Machine-learning estimates for materials that may not exist (not simulated directly).

ML-r²SCAN gives Ba4TaB3N6 [Im-3m] a formation energy of -1.11 eV/atom. ML-HSE06+SOC predicts that the In$_{0.125}$Ga$_{0.875}$As$_{0.125}$Sb$_{0.875}$/Cd$_{0.75}$Mg$_{0.25}$S$_{0.5}$Se$_{0.5}$ heterojunction, strained to InP (001) (remark: this method failed a lab check) has a hole barrier from the first layer into the second of 2.02 eV. an ML model of a dielectric-dependent hybrid+SOC gives the La$_{x}$Bi$_{1-x}$YO$_{3}$ (x = 0.5)/AgSbO$_{3}$ heterojunction, strained to LaInO$_{3}$ (001) (remark: this method failed a lab check) an electron barrier from the first layer into the second of -3.14 eV. ML-r²SCAN gives the (100) surface of SrCo4Al [Cmmm] a work function of 3.45 eV. an ML model of a dielectric-dependent hybrid+SOC predicts that the β-Al$_{x}$In$_{1-x}$GaO$_{3}$ (x = 0.5)/β-Al$_{0.5}$In$_{0.25}$Ga$_{1.25}$O$_{3}$ heterojunction, strained to β-Al$_{0.25}$Ga$_{1.75}$O$_{3}$ (001) (remark: this method failed a lab check) has an electron barrier from the first layer into the second of 0.26 eV. ML-r2SCAN+rVV10 predicts that C2/c BiVO4(010) on P3221 SiO2(01-11) (remark: this method failed a lab check) has a work of separation of 1.93 J/m². ML-r2SCAN+rVV10 predicts that the Cu$_{3}$Au(111)–BaO(001) interface (remark: this method failed a lab check) has a work of separation of 0.83 J/m². ML-r²SCAN gives a neutral zinc vacancy in ZnCuFeNi [F$\bar{4}$3m] (Zn-rich) a formation energy of 1.53 eV. ML-r2SCAN+rVV10 predicts that ZrRb$_{2}$Br$_{6}$ [Fm$\bar{3}$m] has a formation energy of -1.87 eV/atom. ML-HSE06 gives VCu$_{3}$O$_{4}$ [P2$_{1}$/c] an electronic permittivity of 6.07. ML-r²SCAN gives CaTi(PO4)2 [C2/c] a hole mass of 4.3 m_e. ML-r²SCAN predicts that amorphous Al–Sr–Si–O–N (23.8 at.% Al, 10.2 at.% Sr, 10.2 at.% Si, 35.2 at.% O and 20.7 at.% N) (remark: a learned potential made the glass) has a predicted gap with tail states of 2.96 eV. ML-r2SCAN+rVV10 with HSE06 band edges gives a Co$_{2}$MnAl(111) (Fm$\bar{3}$m)/LiI(100) (Fm$\bar{3}$m) Schottky contact (remark: this method failed a lab check) an electron barrier of 2.19 eV. ML-r2SCAN+rVV10 gives the V(110)–AlN(10$\bar{1}$0) interface (remark: this method failed a lab check) a work of separation of 3.26 J/m². ML-r²SCAN gives Mn$_{2}$ScBC [Cmcm] a plasma frequency of 2.42 eV. ML-r2SCAN with HSE06 band edges gives substitutional lithium on the calcium site in Ca$_{4}$BaS$_{5}$ [I4/mmm] (remark: further charges may be stable) a transition level above valence band (0/-1) of 0.49 eV. ML-r²SCAN predicts that a dilute solid solution of palladium in Nb [Im$\bar{3}$m] has a heat of solution from its element of -0.89 eV. ML-HSE06 predicts that a CuMnKF$_{7}$(1 0 $\bar{2}$) slab [P2$_{1}$/c] (from the bulk band edges) has an ionization energy of 9.53 eV. ML-r2SCAN+rVV10 predicts that bilayer VO(OH) (remark: this method failed a lab check) has a work of separation of 0.787 J/m². ML-r²SCAN predicts that GaCoDy$_{3}$Se$_{7}$ [P6$_{3}$] has a mean electron effective mass of 7.3 m_e. ML-r2SCAN+rVV10 gives P63/mcm Nb5N6(10-10) on Fm-3m Li2Se(110) (remark: this method failed a lab check) a work of separation of 1.45 J/m². ML-QSGW predicts that Si2O3Se [C2] has a predicted band gap of 7.74 eV. ML-PBEsol gives a neutral boron vacancy in Mn$_{3}$HfB$_{2}$ [Amm2] (B-rich) a formation energy of 2.57 eV. ML-r2SCAN+rVV10 with HSE06 band edges gives a WN(10$\bar{1}$0) (P$\bar{6}$m2)/GaS(0001) (P6$_{3}$/mmc) Schottky contact (remark: this method failed a lab check) an electron barrier of 1.24 eV.